Values estimated by a neural network (not first-principles results)

ML-DFT (r2SCAN) gives Sc2Ga3 (space group P4/mmm) an incompressibility of 83 GPa.